Estimates for ideal, clean interfaces

| formula | method | remark | work of separation (WoS) [J m-2] |
|---|---|---|---|
| Pbcn W2C(101) on I41/amd TbPO4(100) | ML-estimated r2SCAN+rVV10 | this method failed a lab check: work of separation | 1.7 |
| TiB2(0001) (P6/mmm) on top of CoSn2(110) (I4/mcm) | ML-estimated r2SCAN+rVV10 | - | 3.61 |